Estimates for ideal, clean interfaces

[ML-r2SCAN+rVV10] Im-3m Ta(100) on Fd-3m ScNi2(100): work per unit area to separate the interface into two free surfaces = 4.92 J m-2
[ML-r2SCAN+rVV10] P63/mmc ScTe(10-13) on P-3m1 CaZn2P2(0001) (remark: this method failed a lab check: work of separation): work per unit area to separate the interface into two free surfaces = 1.3 J m-2
[ML-r2SCAN+rVV10] orthorhombic FeSi2(010) with a tetragonal TeO2(100) overlayer: work per unit area to separate the interface into two free surfaces = 1.22 J m-2
[ML-r2SCAN+rVV10] Aea2 Si2CN4(100) on P42/mnm GeO2(100): work per unit area to separate the interface into two free surfaces = 1.64 J m-2
[ML-r2SCAN+rVV10] tetragonal Bi2O2Se(103) with an orthorhombic CaTiO3(001) overlayer: work per unit area to separate the interface into two free surfaces = 0.96 J m-2
[ML-r2SCAN+rVV10] tetragonal Zr2Ni(211) with a MAX-phase V2GaC(0001) overlayer: work per unit area to separate the interface into two free surfaces = 4.19 J m-2
[ML-r2SCAN+rVV10] P63/mmc Mg(0001) on Ima2 Ca2Al2O5(110) (remark: this method failed a lab check: work of separation): work per unit area to separate the interface into two free surfaces = 1.22 J m-2
[ML-r2SCAN+rVV10] tetragonal Ba2PbO4(112) with a tetragonal PdHg(101) overlayer (remark: this method failed a lab check: work of separation): work per unit area to separate the interface into two free surfaces = 0.85 J m-2
[ML-r2SCAN+rVV10] cubic PbSe(100) with a cubic Sc2O3(100) overlayer: work per unit area to separate the interface into two free surfaces = 1.11 J m-2
[ML-r2SCAN+rVV10] tetragonal AgInS2(101) with a monoclinic ScNbO4(010) overlayer: work per unit area to separate the interface into two free surfaces = 0.55 J m-2
[ML-r2SCAN+rVV10] I4/mmm WSi2(110) on P6/mmm YbSi2(10-11): work per unit area to separate the interface into two free surfaces = 2.25 J m-2
[ML-r2SCAN+rVV10] body-centered cubic Ta(110) with a tetragonal CuAu(101) overlayer: work per unit area to separate the interface into two free surfaces = 4.05 J m-2